Estimated by a model fitted to DFT

hexagonal La2O3 [P-3m1], single Li interstitial and Si at a site normally held by La side by side by ML-HSE06 (remark: shallow levels aren't counted) => E_C − ε(+2/0) 0.79 eV
B4 ZnO, As replacing an O atom next to substitutional Ga on the Zn sublattice by estimated HSE06 (remark: shallow levels aren't counted) => CBM-referenced depth of ε(+2/+1) 2.26 eV
bulk 2H-WS2, Mn on W's site next to Se on S's site by surrogate HSE06 (remark: shallow levels aren't counted) => distance of the +1/0 level below the conduction band 1.13 eV
wurtzite GaN [P63mc], nearest-neighbour pair of the F_i defect and the W-on-Ga substitution by ML-predicted HSE06 (remark: shallow levels aren't counted) => +1/0 transition level relative to the CBM (downward) 0.86 eV